Estimates from a network trained on simulations for materials that may not exist.

Calculations on CoB [Pnma] with ML-r²SCAN (remark: without LO-TO splitting) yield a highest zone-center phonon frequency of 742 cm⁻¹.

With ML-HSE, we obtain for Cs$_{2}$NiH$_{4}$ [#139] an estimated band gap of 3.1 eV.

Calculations on ZrTi$_{3}$O$_{8}$ [#3] with ML-HSE yield a static dielectric constant of 54.

With ML-r²SCAN, we obtain for LaBiMg$_{2}$O$_{6}$ [#146] a mean electron effective mass of 0.6 electron masses.

With ML-r²SCAN+U, we obtain for Ni$_{2}$Pd$_{2}$PtO$_{8}$ [#33] (remark: without LO-TO splitting) a highest zone-center phonon frequency of 681 cm⁻¹.

With ML-r²SCAN+rVV10, we obtain for amorphous Al–Ga–Si–O (30.5 at.% Al, 7.1 at.% Ga, 2 at.% Si and 60.4 at.% O) (remark: a learned potential made the glass) a density of 3.5 g/cm³.

Calculations on Ni$_{6}$CrO$_{8}$ [#71] with ML-HSE yield an estimated band gap of 1.3 eV.

Calculations on the In$_{0.875}$Al$_{0.125}$As$_{0.5625}$P$_{0.4375}$–CdS$_{1-x}$Te$_{x}$ (x = 0.625) heterointerface, pseudomorphic on InP(001) with ML-HSE06 + SOC (remark: this method failed a lab check) yield an electron barrier from the first layer into the second of 0.1 eV.

Calculations on a pair of C_Rh and Rh_C antisite defects in Y$_{3}$RhC$_{4}$ [#12] (charge: 0) with ML-r²SCAN yield an energy to exchange two nearby atoms of 2.9 eV.

With ML-r²SCAN+U, we obtain for the (111) LaEuF$_{6}$ surface [#225] (from the bulk band edges) an ionization potential of 8.2 eV.

With ML-r²SCAN, we obtain for amorphous Hf–Si–La–O (16.6 at.% Hf, 10.1 at.% Si, 8 at.% La and 65.3 at.% O) (remark: a learned potential made the glass) a static dielectric constant of 15.

Calculations on TlHgPbO$_{4}$ [#5] with ML-r²SCAN yield a formation energy of -0.8 eV per atom.

With ML-r²SCAN+rVV10 with HSE06 band edges, we obtain for the Au (111)/1L BiOI contact (remark: this method failed a lab check) an electron barrier of -0.2 eV.

Calculations on the (10-11) V$_{6}$PtAl$_{2}$ surface [#189] with ML-RPBE yield an adsorption energy of N by RPBE of -2.2 eV.

With ML-r²SCAN+U, we obtain for Ba$_{2}$CoTeO$_{6}$ [#12] an estimated band gap of 2.7 eV.

Calculations on ZrNi$_{5}$B$_{2}$ [#11] with ML-r²SCAN yield a shear modulus of 92 GPa.